# Values estimated by a neural network for possibly hypothetical materials (not first-principles results)

ML-DFT (r2SCAN) run on orthorhombic Ni-Al compound Ni5Al3 (No. 65) finished: bulk modulus K = 190 GPa
ML-r2SCAN+rVV10 run on triclinic In2Na2OSSe2 (No. 2) finished: r2SCAN-BTE orientationally averaged lattice thermal conductivity at 300 K in the isotopically pure limit = 1.3 W m⁻¹ K⁻¹